Rough figures, taken from calculations and perturbed at random

compound	case	method	E_bind for Ca_Ga⁰ + Mg_Ga⁰ → (Ca_Ga–Mg_Ga)⁰ (isolated defects minus complex) [eV]
hexagonal gallium nitride	defect pair of Ca on the Ga site and Mg on the Ga site	approximate DFT-HSE06	0.49